Within ML-r2SCAN+rVV10, Cd2 Hg1 Mg1 S4(101̄) surface (P2₁/m, no. 11) is found to have an E_surf of 0.50 J m⁻².
Within ML-r²SCAN, Cu1 Os2(0001) surface (P3̄m1, no. 164) is found to have an E_surf of 2.10 J m⁻².
Within ML-r²SCAN, Au3 Pt4 Rh1(105) surface (P4/mmm, no. 123) is found to have an E_surf of 1.39 J m⁻².
Within ML-r²SCAN, O7 Tb3 Ti2(110) surface (C2/m, no. 12) is found to have an E_surf of 1.33 J m⁻².
Within ML-r2SCAN+rVV10, Ge1 Hf1 In2 Te6(111̄) surface (C2, no. 5) is found to have an E_surf of 0.33 J m⁻².
F12 Ir1 Li3 Tc1 Tl1(010) surface (P2₁/c, no. 14) was studied in ML-r²SCAN, where its E_surf equals 0.28 J m⁻².
Al7 O12 Sc1(111̄) surface (C2/c, no. 15) was studied in ML-r²SCAN, where its E_surf equals 1.60 J m⁻².
As4 Mn2 O11(113) surface (P4/nmm, no. 129) was studied in ML-r²SCAN, where its E_surf equals 0.54 J m⁻².
Within ML-r²SCAN, Ir3 Pt1 Sn4 Sr2(112) surface (P4̄m2, no. 115) is found to have an E_surf of 0.98 J m⁻².
Within ML-r²SCAN, Ag3 Au2 K1(101̄3) surface (P6/mmm, no. 191) is found to have an E_surf of 0.74 J m⁻².
Fe1 Rh2 Si4(001) surface (C2/m, no. 12) was studied in ML-r²SCAN, where its E_surf equals 1.57 J m⁻².
Within ML-r²SCAN, the (102) surface of CoFeB4 (Pmma) is found to have an E_surf of 2.43 J m⁻².